Surrogate-model predictions

tetragonal ThOSe(001) with a cubic TiN(100) overlayer by ML-predicted r2SCAN+rVV10 (remark: this method failed a lab check: work of separation) -> W_sep 0.89 J/m2
cubic SrMg(111) with a hexagonal Hf3Al3C5(0001) overlayer by ML-predicted r2SCAN+rVV10 -> W_sep 2.15 J/m2
CsCl-type VTc(110) with a MgCu2-type ScNi2(111) overlayer by ML-predicted r2SCAN+rVV10 -> W_sep 4.7 J/m2
P63mc AlN(11-20) on Fm-3m PrN(100) by ML-predicted r2SCAN+rVV10 -> W_sep 2.48 J/m2
tetragonal SrO2(001) with an A15 Nb3Au(110) overlayer by ML-predicted r2SCAN+rVV10 (remark: this method failed a lab check: work of separation) -> W_sep 6.7 J/m2
Pm-3m TiRu(100) on Pm-3m ThRh3(111) by ML-predicted r2SCAN+rVV10 -> W_sep 4.29 J/m2
hexagonal ScB2(10-11) with a cubic YB12(110) overlayer by ML-predicted r2SCAN+rVV10 -> W_sep 3.76 J/m2
rhombohedral KErTe2(11-20) with a hexagonal HfB2(10-11) overlayer by ML-predicted r2SCAN+rVV10 (remark: this method failed a lab check: work of separation) -> W_sep 1.14 J/m2
cubic Mo3Ge(111) with a B2 HoHg(100) overlayer by ML-predicted r2SCAN+rVV10 -> W_sep 3.64 J/m2
hexagonal MoTe2(0001) with a cubic Sc3InN(100) overlayer by ML-predicted r2SCAN+rVV10 (remark: this method failed a lab check: work of separation) -> W_sep 0.96 J/m2
hexagonal NbSi2(10-10) with an orthorhombic CaAg(010) overlayer by ML-predicted r2SCAN+rVV10 -> W_sep 2.09 J/m2
cubic MgAu(100) with an orthorhombic YSi(001) overlayer by ML-predicted r2SCAN+rVV10 -> W_sep 2.2 J/m2
cubic BeSe(100) with a β-Ta2N(10-10) overlayer by ML-predicted r2SCAN+rVV10 (remark: this method failed a lab check: work of separation) -> W_sep 2.71 J/m2
α-Co2Si(001) with a cubic LaSb(100) overlayer by ML-predicted r2SCAN+rVV10 -> W_sep 2.05 J/m2
layered perovskite Ca3Ti2O7(110) with a rhombohedral Ga2O3(01-12) overlayer by ML-predicted r2SCAN+rVV10 -> W_sep 1.91 J/m2
rhombohedral RbTmS2(10-14) with an orthorhombic Pd3S(111) overlayer by ML-predicted r2SCAN+rVV10 (remark: this method failed a lab check: work of separation) -> W_sep 1.22 J/m2
cubic RuTe2(110) with an orthorhombic FeAl6(100) overlayer by ML-predicted r2SCAN+rVV10 (remark: this method failed a lab check: work of separation) -> W_sep 1.92 J/m2
cubic Co2MnSi(110) with an orthorhombic PtSi(100) overlayer by ML-predicted r2SCAN+rVV10 -> W_sep 3.23 J/m2
cubic ScNiBi(110) with a monoclinic Cu2GeS3(010) overlayer by ML-predicted r2SCAN+rVV10 -> W_sep 1.72 J/m2
3C-Ag(100) with a hexagonal TaSi2(0001) overlayer by ML-predicted r2SCAN+rVV10 -> W_sep 2.41 J/m2
Fm-3m Th(100) on I4/mcm Mo5Si3(101) by ML-predicted r2SCAN+rVV10 -> W_sep 3.38 J/m2
cubic Nb3Al2C(100) with a face-centered cubic Pd(111) overlayer by ML-predicted r2SCAN+rVV10 -> W_sep 4.47 J/m2
B1 MgO(100) with a trigonal Pr2O2Se(0001) overlayer by ML-predicted r2SCAN+rVV10 -> W_sep 0.73 J/m2
hexagonal WB2(10-12) with a hexagonal WC(10-10) overlayer by ML-predicted r2SCAN+rVV10 -> W_sep 4.19 J/m2
cubic Mo3Si(100) with an orthorhombic MoGe2(100) overlayer by ML-predicted r2SCAN+rVV10 -> W_sep 3.74 J/m2
cubic TaN(100) with an orthorhombic ZrSi(010) overlayer by ML-predicted r2SCAN+rVV10 -> W_sep 2.38 J/m2
cubic GaN(110) with a half-Heusler ZrCoBi(110) overlayer by ML-predicted r2SCAN+rVV10 -> W_sep 2.4 J/m2
Ni(001)/RhSi(110) by ML-predicted r2SCAN+rVV10 (remark: this method has passed no lab check, and failed one on pairs that react) -> W_sep 3.97 J/m2
monoclinic Nb2O5(111) with an orthorhombic Pt3Ge2(100) overlayer by ML-predicted r2SCAN+rVV10 (remark: this method failed a lab check: work of separation) -> W_sep 1.02 J/m2
face-centered cubic Au(100) with an orthorhombic Pd3Te2(021) overlayer by ML-predicted r2SCAN+rVV10 -> W_sep 1.99 J/m2
Fm-3m LaS(100) on Fm-3m NdSb(100) by ML-predicted r2SCAN+rVV10 -> W_sep 0.78 J/m2
CrSi2-type TaGe2(10-11) with a hexagonal YGa2(11-20) overlayer by ML-predicted r2SCAN+rVV10 -> W_sep 2.45 J/m2